Estimated by a model fitted to DFT

## corundum Al$_2$O$_3$, diffusion of the P$_{Al}$-v$_{Al}$ complex, triply negative
ML-r2SCAN results
migration barrier: 2.59 eV

## 3C-SiC, diffusion of the Cd$_{C}$-v$_{C}$ complex, doubly positive
ML-predicted HSE06 results
migration barrier: 5.16 eV

## ZrO2 [P42/nmc], Ge migration by the interstitial mechanism, tetragonal, charge +4
estimated r2SCAN results
migration barrier: 2.44 eV